Surrogate-model predictions for materials that may not exist (not calculations):

We ran ML-r2SCAN+rVV10 with HSE06 band edges on N on S's site in Sr3SnS4 in R3m (remark: further charges may be stable) and found that its (0/−) CTL above the VBM is 0.1 eV. We ran ML-r2SCAN+rVV10 on the neutral Zn vacancy in BeZnSe2 in P-4m2 (zinc chemical potential at its upper limit) and found that its formation enthalpy is 3.7 eV. We ran ML-r2SCAN+rVV10 on Zn2CuAsN in P42/nmc and found that its predicted bandgap energy is 0.0 eV. When the junction between In0.375Al0.1875Ga0.4375N and Ga0.6875Al0.3125N, coherently strained to (0001)-oriented Mg0.0625Zn0.9375O is calculated with ML-HSE06 + SOC (remark: this method failed a lab check), the barrier height for holes going from In0.375Al0.1875Ga0.4375N to Al0.3125Ga0.6875N is 0.3 eV. When BiTlS3 in Pnma (at 300 K) is calculated with ML-r2SCAN+rVV10, the isotopically pure κph is 0.9 W/mK. When ScGa in P213 is calculated with ML-DFT (r2SCAN) (remark: without LO-TO splitting), the highest phonon wavenumber at q = 0 (without LO–TO splitting) is 239 cm^-1. When a bilayer of Pb3As2Se6 is calculated with ML-r2SCAN+rVV10 (remark: this method failed a lab check), the separation work is 0.33 J m-2. When Sr4Ru2MoO12 in R-3 is calculated with ML-GW (G0W0 from r2SCAN), the predicted bandgap energy is 1.7 eV. When GaAs0.6875Sb0.3125/AlAs0.9375Sb0.0625 on InP(001) is calculated with ML-HSE06 + SOC (remark: this method failed a lab check), the barrier height for holes going from GaAs0.6875Sb0.3125 to AlAs0.9375Sb0.0625 is 0.7 eV. When C4H6CdO6 in P-1 is calculated with ML-r2SCAN+rVV10, the mh is 5 m0. When amorphous Ag50Se50 is calculated with ML-r2SCAN+rVV10 (remark: a learned potential made the glass), the mass density is 6.8 g cm⁻³. We ran ML-DFT (r2SCAN) on a dilute Ir solute in Co in Pm-3n and found that its heat of solution ΔH_sol from the pure element is 0.1 eV. We ran ML-r2SCAN+rVV10 on the (110) surface plane of Mg2TeSe in I-42d (from the bulk band edges) and found that its ionization potential (IP) is 6.2 eV. We ran ML-DFT (r2SCAN) on AlSr on top of ZrO2 (remark: a learned potential made the glass; this method failed a lab check) and found that its Φm,eff is 3.5 eV. We ran ML-r2SCAN+rVV10 on melt-quenched amorphous Nb2O5–SiO2–TiO2 (33.3 mol% Nb2O5, 44 mol% SiO2, 22.7 mol% TiO2) (remark: a learned potential made the glass) and found that its mass density is 3.5 g cm⁻³. When an Al substitutional on Ge in germanium(IV) oxide in Pbcn is calculated with ML-hybrid DFT (HSE06) (remark: further charges may be stable), the (+/0) CTL above the VBM is 0.1 eV. When BaScF7 in P21/m is calculated with ML-r2SCAN+U, the electron effective mass m* is 12 m0. We ran ML-hybrid DFT (HSE06) on PaSnSb in I4/mmm and found that its predicted bandgap energy is 0.0 eV. We ran ML-r2SCAN+rVV10 on amorphous Sc77La23 oxide (remark: a learned potential made the glass) and found that its elastic modulus is 119 GPa. When the junction between β-Ga2O3 and β-Ga1.5In0.5O3, coherently strained to (010)-oriented β-Al0.75Ga1.25O3 is calculated with an ML model of a dielectric-dependent hybrid + SOC (remark: this method failed a lab check), the barrier height for electrons going from β-Ga2O3 to β-In0.5Ga1.5O3 is -0.6 eV. When CsRb2In3As6O21 in P1 is calculated with ML-DFT (r2SCAN), the heat of formation is -1.7 eV/atom. When the (021) surface plane of Ba5Sn2Te2 in Cmce is calculated with ML-r2SCAN+rVV10, the ionization potential (IP) is 2.8 eV. When melt-quenched amorphous SiO2–TiO2 (86 mol% SiO2, 14 mol% TiO2) is calculated with ML-DFT (r2SCAN) (remark: a learned potential made the glass), the formation energy is -2.9 eV/atom. We ran ML-r2SCAN with HSE06 band edges on AuGa2 on 6H-SiC (000-1) (remark: this method failed a lab check) and found that its Ec − EF at the interface is 2.1 eV.